Properties predicted by machine learning for real and hypothetical materials.

ML-r2SCAN+rVV10 run on monoclinic LaTaO4(001) with a cubic BaO(100) overlayer, fit 2 (remark: this method failed a lab check) finished: work of separation (WoS) = 1.13 J m⁻²
ML-r2SCAN+rVV10 run on cubic SnTe(100) with a zinc-blende BeTe(110) overlayer (remark: this method failed a lab check) finished: work of separation (WoS) = 0.26 J m⁻²
ML-r2SCAN+rVV10 run on orthorhombic Si2N2O(010) with a hexagonal HfB2(0001) overlayer (remark: this method failed a lab check) finished: work of separation (WoS) = 3.43 J m⁻²
ML-r2SCAN+rVV10 run on orthorhombic InI(010) with a trigonal MgBr2(0001) overlayer (remark: this method failed a lab check) finished: work of separation (WoS) = 0.19 J m⁻²
ML-r2SCAN+rVV10 run on P42/n Zr3Ge(110) on Amm2 BaTiO3(100) (remark: this method failed a lab check) finished: work of separation (WoS) = 3.15 J m⁻²
ML-r2SCAN+rVV10 run on Fddd RuGa2(111) on P4mm PbTiO3(100) (remark: this method failed a lab check) finished: work of separation (WoS) = 1.31 J m⁻²
ML-r2SCAN+rVV10 run on I4/mcm Zr2Si(211) on P-4m2 Ga2AsP(100) [zincblende (110)] (remark: this method failed a lab check) finished: work of separation (WoS) = 2.28 J m⁻²
ML-r2SCAN+rVV10 run on cubic SrTiO3(110) with a cubic CdF2(110) overlayer (remark: this method failed a lab check) finished: work of separation (WoS) = 1.49 J m⁻²